Machine-learning estimates, not calculations

B2 TiRe(100) deposited on body-centered tetragonal In(101) by estimated r2SCAN+rVV10 → ideal work of separation (W$_{sep}$) 3.43 J/m^2
Fm-3m Co2MnSi(111) on P21/c La2Si2O7(001) by estimated r2SCAN+rVV10 (remark: this method failed a lab check: work of separation) → ideal work of separation (W$_{sep}$) 1.43 J/m^2
P63/mmc TiSe(10-10) on P63/mmc Os(10-10) by estimated r2SCAN+rVV10 → ideal work of separation (W$_{sep}$) 3.24 J/m^2
Cmcm NiB(010) on Fm-3m Co2FeAl(111) by estimated r2SCAN+rVV10 → ideal work of separation (W$_{sep}$) 4.22 J/m^2
hexagonal YB$_{2}$(10$\bar{1}$1) deposited on CrB-type NiB(111) by estimated r2SCAN+rVV10 → ideal work of separation (W$_{sep}$) 3.09 J/m^2
P6222 NbGe2(10-10) on Pna21 MgSiN2(100) by estimated r2SCAN+rVV10 (remark: this method failed a lab check: work of separation) → ideal work of separation (W$_{sep}$) 2.4 J/m^2
rock-salt KF(100) deposited on antifluorite Be$_{2}$C(111) by estimated r2SCAN+rVV10 → ideal work of separation (W$_{sep}$) 0.54 J/m^2
TiO2-terminated SrTiO$_{3}$(001) (cubic perovskite structure) covered by Nb(110) by estimated r2SCAN+rVV10 (remark: this method failed a lab check: a work of adhesion's change between two substrates) → separation work 2.76 J/m^2
L12 ScRh$_{3}$(100) deposited on β-ZrMo$_{2}$O$_{8}$(001) by estimated r2SCAN+rVV10 (remark: this method failed a lab check: work of separation) → ideal work of separation (W$_{sep}$) 2.1 J/m^2
cubic Pd$_{3}$Sn(100) deposited on hexagonal MoC(10$\bar{1}$0) by estimated r2SCAN+rVV10 → ideal work of separation (W$_{sep}$) 4.57 J/m^2
cubic HfC(100) deposited on orthorhombic CrB(010) by estimated r2SCAN+rVV10 → ideal work of separation (W$_{sep}$) 3.79 J/m^2
Fm-3m VN(100) on Cmcm CaTi2O4(001) by estimated r2SCAN+rVV10 → ideal work of separation (W$_{sep}$) 1.97 J/m^2